Estimates for ideal, clean interfaces

rhombohedral Ga2O3(10-11) with a tetragonal ZnCN2(100) overlayer by surrogate r2SCAN+rVV10 → work of separation 1.04 J/m²
cubic Nb3Ge(100) with a hexagonal Nb5N6(10-10) overlayer by surrogate r2SCAN+rVV10 → work of separation 4.59 J/m²